## ZnCdGaAs₅ (zinc cadmium gallium arsenide) (P1̄)
ML-HSE06 results
predicted bandgap energy: 0.79 eV

## Cs₂Rb₄NaLi₂Y₃Cl₁₈ (P2₁/c)
ML-HSE06 results
predicted bandgap energy: 6.29 eV

## SrZrWO₆ (strontium zirconium tungsten oxide) (P3̄1c)
ML-HSE06 results
predicted bandgap energy: 5.00 eV

## Sb4Te3 (P-3m1)
ML-HSE06 results
predicted bandgap energy: 0.00 eV

## WMoO₆ (tungsten molybdenum oxide) (P2₁/c)
ML-DD-r2SCANH with spin-orbit coupling results
predicted bandgap energy: 2.98 eV

## NbTl₃CuPdSe₄S₄ (C2/c)
ML-HSE06 results
predicted bandgap energy: 0.07 eV

## BaBiAsO6 (P-43n)
ML-HSE06 results
predicted bandgap energy: 2.61 eV

## Sc4ZrGeO4(AsO4)4 (Imma)
ML-G0W0 with spin-orbit coupling results
predicted bandgap energy: 6.27 eV

## K₁₆SiSn₃S₁₆ (Immm)
ML-HSE06 results
predicted bandgap energy: 3.36 eV

## CsLiY₂SeS₄ (P1)
ML-HSE06+D3 results
predicted bandgap energy: 2.27 eV

## Tl₂AgAl₃Ge₃O₁₂ (P6₃)
ML-DD-RSH-CAM with spin-orbit coupling results
predicted bandgap energy: 6.32 eV

## ScCr5Te8 (Cm)
ML-HSE06 results
predicted bandgap energy: 0.00 eV

## HfZrSe₂S₂ (P3̄m1)
ML-HSE06 results
predicted bandgap energy: 1.11 eV

## LiIr(SO₄)₂ (P1)
ML-HSE06 results
predicted bandgap energy: 3.89 eV

## As6O13 (C2)
ML-HSE06 results
predicted bandgap energy: 4.73 eV

## Li₂Ba₃Zr(AsO₄)₄ (P3)
ML-HSE06 results
predicted bandgap energy: 5.66 eV